Machine-learning estimates, not calculations

Compound & Space group & Case & Method & Result \\
\hline
GaSb & - & interstitial Ge atoms, q = -2, zinc-blende & ML-predicted r2SCAN & activation energy for migration 0.93 eV \\
BeO & P63mc & S migration by the interstitial mechanism, wurtzite, charge +2 & estimated r2SCAN & migration barrier 1.86 eV \\